* interface of InP0.625As0.375 with Ga0.3125Al0.6875Sb, pseudomorphic on In0.5625Ga0.4375Sb(001): ML-HSE06 + SOC (remark: this method failed a lab check) electron barrier from the first layer into the second 1.09 eV
* GaAs0.0625P0.9375/In0.125Al0.875P on GaAs(001): ML-HSE06 + SOC (remark: this method failed a lab check) electron barrier from the first layer into the second -0.24 eV
* interface of Cd0.8125Zn0.1875Se with Al0.1875In0.8125As, pseudomorphic on InAs(001): ML-HSE06 + SOC (remark: this method failed a lab check) electron barrier from the first layer into the second -0.10 eV
* Zn0.625Mg0.375S0.125Se0.875/In0.125Al0.4375Ga0.4375As on GaAs(110): ML-HSE06 + SOC (remark: this method failed a lab check) electron barrier from the first layer into the second 0.17 eV
* In0.5Ga0.5P/Zn0.875Mg0.125Se on AlAs(001): ML-HSE06 + SOC (remark: this method failed a lab check) electron barrier from the first layer into the second -0.01 eV
* interface of Al0.4375Ga0.5625As0.6875P0.3125 with ZnSe0.75S0.25, pseudomorphic on GaAs(110): ML-HSE06 + SOC (remark: this method failed a lab check) electron barrier from the first layer into the second -0.34 eV
* interface of Ge0.875Si0.125 with Al0.25Ga0.75As0.9375Sb0.0625, pseudomorphic on Al0.125Ga0.875P(001): ML-HSE06 + SOC (remark: this method failed a lab check) electron barrier from the first layer into the second 0.09 eV
* interface of GaSb with GaSb0.625As0.375, pseudomorphic on InP(110): ML-HSE06 + SOC (remark: this method failed a lab check) electron barrier from the first layer into the second -0.16 eV
* interface of Al0.625In0.375As with In0.5625Ga0.4375As0.75P0.25, pseudomorphic on InP(110): ML-HSE06 + SOC (remark: this method failed a lab check) electron barrier from the first layer into the second -0.57 eV
* interface of AlSb0.0625P0.9375 with GaP0.1875As0.8125, pseudomorphic on GaAs(001): ML-HSE06 + SOC (remark: this method failed a lab check) electron barrier from the first layer into the second 0.41 eV
* interface of Hg0.4375Mg0.5625S0.375Se0.625 with Hg0.125Zn0.25Cd0.625S0.875Te0.125, pseudomorphic on MgSe0.875Te0.125(001): ML-HSE06 + SOC (remark: this method failed a lab check) electron barrier from the first layer into the second 0.01 eV
* interface of Ge0.90625Si0.09375 with Ga0.6875In0.3125As, pseudomorphic on Si0.96875Sn0.03125(110): ML-HSE06 + SOC (remark: this method failed a lab check) electron barrier from the first layer into the second -0.13 eV
* In0.125Ga0.875P/AlP on GaAs(001): ML-HSE06 + SOC (remark: this method failed a lab check) electron barrier from the first layer into the second -0.45 eV
* interface of Ge0.0625Si0.9375 with Ge0.3125Si0.6875, pseudomorphic on Ge0.9Sn0.1(001): ML-HSE06 + SOC (remark: this method failed a lab check) electron barrier from the first layer into the second 0.19 eV
* In0.375Ga0.625As0.4375Sb0.5625/In0.1875Al0.8125As0.125Sb0.875 on GaSb(001): ML-HSE06 + SOC (remark: this method failed a lab check) electron barrier from the first layer into the second 0.97 eV
* interface of In0.125Al0.125Ga0.75As with In0.1875Al0.8125As0.4375P0.5625, pseudomorphic on AlAs0.25P0.75(001): ML-HSE06 + SOC (remark: this method failed a lab check) electron barrier from the first layer into the second -0.21 eV
* interface of Ge0.75Si0.25 with Ge0.25Si0.75, pseudomorphic on AlAs0.75P0.25(110): ML-HSE06 + SOC (remark: this method failed a lab check) electron barrier from the first layer into the second -0.29 eV
* interface of Al0.1875In0.8125Sb with Ga0.5Al0.5Sb, pseudomorphic on GaSb(001): ML-HSE06 + SOC (remark: this method failed a lab check) electron barrier from the first layer into the second 0.34 eV
* Zn0.375Cd0.625Se/In0.625Al0.375P on GaAs(001): ML-HSE06 + SOC (remark: this method failed a lab check) electron barrier from the first layer into the second 0.77 eV
* interface of In0.3125Ga0.6875As0.1875Sb0.8125 with Ga0.5In0.5As, pseudomorphic on GaSb(001): ML-HSE06 + SOC (remark: this method failed a lab check) electron barrier from the first layer into the second -0.50 eV
* interface of Ga0.0625Al0.9375As with In0.25Al0.75As0.1875P0.8125, pseudomorphic on Al0.75Ga0.25As(110): ML-HSE06 + SOC (remark: this method failed a lab check) electron barrier from the first layer into the second -0.11 eV
* interface of Ge0.875Si0.125 with Ge, pseudomorphic on GaAs(001): ML-HSE06 + SOC (remark: this method failed a lab check) electron barrier from the first layer into the second -0.02 eV
* interface of Al0.375Ga0.625As0.0625Sb0.9375 with AlSb0.875As0.125, pseudomorphic on InP(001): ML-HSE06 + SOC (remark: this method failed a lab check) electron barrier from the first layer into the second -0.12 eV
* interface of Ga0.125In0.875As with GaP0.125As0.875, pseudomorphic on Ge(110): ML-HSE06 + SOC (remark: this method failed a lab check) electron barrier from the first layer into the second 0.54 eV
* AlP0.1875Sb0.8125/Cd0.75Mg0.25S0.5Se0.5 on In0.3125Al0.6875As0.4375Sb0.5625(001): ML-HSE06 + SOC (remark: this method failed a lab check) electron barrier from the first layer into the second -0.79 eV
* interface of Al0.5625Ga0.4375P0.6875Sb0.3125 with In0.0625Al0.8125Ga0.125As0.1875P0.8125, pseudomorphic on GaAs(001): ML-HSE06 + SOC (remark: this method failed a lab check) electron barrier from the first layer into the second -0.30 eV
* interface of In0.8125Al0.125Ga0.0625P with In0.5625Al0.4375As0.5P0.5, pseudomorphic on GaAs(110): ML-HSE06 + SOC (remark: this method failed a lab check) electron barrier from the first layer into the second 0.09 eV
* In0.125Ga0.875As/CdS0.9375Te0.0625 on In0.625Al0.375As(001): ML-HSE06 + SOC (remark: this method failed a lab check) electron barrier from the first layer into the second 0.00 eV
* interface of Ga0.9375Al0.0625N with Ga0.75In0.25N, pseudomorphic on GaN(10−10): ML-HSE06 + SOC (remark: this method failed a lab check) electron barrier from the first layer into the second -0.66 eV
* interface of Ga0.375Al0.625As with Cd0.625Zn0.375S, pseudomorphic on Ge(110): ML-HSE06 + SOC (remark: this method failed a lab check) electron barrier from the first layer into the second -0.78 eV
* interface of GaSb0.5As0.5 with Al0.0625Ga0.9375As0.1875Sb0.8125, pseudomorphic on In0.25Ga0.75As(001): ML-HSE06 + SOC (remark: this method failed a lab check) electron barrier from the first layer into the second 0.18 eV
* interface of Al0.3125In0.6875P with AlP0.3125As0.6875, pseudomorphic on GaAs(001): ML-HSE06 + SOC (remark: this method failed a lab check) electron barrier from the first layer into the second -0.28 eV